These notes report only estimates from a machine-learned model of what the named methods would give, not calculations or measurements. Some random noise has been added.

The ML-predicted r2SCAN relaxed interfacial work of separation for Cu(111) on VB(101) (CrB structure) with F at an areal density of 13.3 nm^-2 trapped beneath the film (remark: not checked against measurements) is 0.3 J/m2.
Modelling an interface between IrSi and Si(110) containing Te occupying one Si site (remark: an idealized interface) with ML-predicted r2SCAN, one finds that the segregation energy (negative when the best interface site is more stable than a site inside the semiconductor) is -1.7 eV.
The table lists the ML-predicted r2SCAN+rVV10 relaxed work of adhesion for a layer of Sn(100) on a substrate of CuAl2-type Mo2B(101) with a sheet density of 1.1e15 N atoms per cm² sandwiched between them (remark: this method has passed no lab check, and failed one on pairs that react) as 1.3 J/m2.
The ML-predicted r2SCAN data give the impurity-modified work of separation for Zn(0001) bonded to W2C(101) (ζ-Fe2N structure) with S impurities at 3.5e14 cm⁻² in between (remark: not checked against measurements) as 0.87 J/m2.
The ML-predicted r2SCAN value of the solute segregation energy (energy with the dopant at its preferred interface site less that with it in the semiconductor) for an interface between amorphous TaYO4 and Si(001) containing an extra Zn atom between lattice sites (remark: an idealized interface; a learned potential made the glass) is about -1.27 eV.
In this work, the solute segregation energy (energy with the dopant at its preferred interface site less that with it in the semiconductor) for the Na_i defect at the interface of PtGa2 on SiGe(110) (remark: an idealized interface) at the ML-predicted r2SCAN level is about -1.8 eV.
With exchange and correlation described by ML-predicted r2SCAN, the dopant segregation energy (positive if the dopant prefers the semiconductor interior to every interface site) for substitutional Te on the Si site at the Os/SiGe(001) interface (remark: an idealized interface) is -2.0 eV.
Result for a pair of adjacent defects in ZnO comprising the Fe_Zn substitutional defect and a single Ga atom replacing Zn, ML-predicted HSE06 level, neutral-state binding energy: about 0.43 eV.
Checked the ML-predicted r2SCAN segregation energy (best interface site versus semiconductor bulk, negative values favour pile-up) for the Mg-on-Si substitution at the interface that Si(001) forms with LaGe (remark: an idealized interface) and got -2.25 eV.
With ML-predicted r2SCAN+rVV10, the work of separation after relaxation for Si-ended V3Si(111) (A15 structure) coated with Ag(111), with 11.5 atoms of C per square nanometre at the boundary (remark: this method has passed no lab check, and failed one on pairs that react) is 1.31 J/m².
For a system consisting of the Mg-on-Ge substitution in the interfacial region of WSi2/Ge(001) (remark: an idealized interface), the ML-predicted r2SCAN segregation energy is about -1.78 eV.
For reference, the ML-predicted r2SCAN interfacial work of separation (both surfaces relaxed, impurity retained by the one that binds it more strongly) for AlPO4(10-12) (berlinite structure) coated with Mo(110), with N at 11.9 atoms per nm² at the boundary (remark: not checked against measurements) is 0.47 J/m².
